Properties predicted by machine learning for real and hypothetical materials:

When a neutral vacancy on the sulfur sublattice in Fr4HfS4 (I-42m) (sulfur-rich environment) is calculated with ML-r2SCAN+rVV10, the E_form is 4.64 eV.
When P-4m2 InGaAs2(100) [zincblende (110)] on P4/mmm CoPt(001) is calculated with ML-r2SCAN+rVV10 (remark: this method failed a lab check), the work of separation W_sep is 2.60 J/m2.
We ran ML-r2SCAN+rVV10 on the (210) face of ordered CuGaTe0.5Se1.5 (C2) and found that its surface energy σ is 0.57 J/m2.
We ran ML-hybrid DFT (HSE06) on a nitrogen substitutional on oxygen in CaSnO3 (Pnma) (remark: further charges may be stable) and found that its acceptor ionization energy (-/0) is 2.58 eV.
We ran ML-DFT (r2SCAN) on Sc2ZrNi3Al3 (Amm2) and found that its formation energy per atom is -0.62 eV/atom.
We ran ML-r2SCAN+rVV10 with HSE06 band edges on a vacancy on the antimony sublattice in LaSb3Te6 (Cm) (in the growth limit that most favours this defect) (remark: further charges may be stable) and found that its formation energy ΔEf with the Fermi level at the center of the bandgap is 0.21 eV.
We ran an ML model of a dielectric-dependent hybrid + spin-orbit coupling on the KTaO3/Ba0.5Pb0.5Hf0.5Ti0.5O3 interface (substrate: KTaO3(001)) (remark: this method failed a lab check) and found that its conduction band offset of Ba0.5Pb0.5Hf0.5Ti0.5O3 with respect to KTaO3 is 0.61 eV.
When cubic La2Hf2O7(110) grown on mullite-type Bi2Al4O9(100) is calculated with ML-r2SCAN+rVV10 with HSE06 band edges, the valence band offset of La2Hf2O7 with respect to Bi2Al4O9 is -0.64 eV.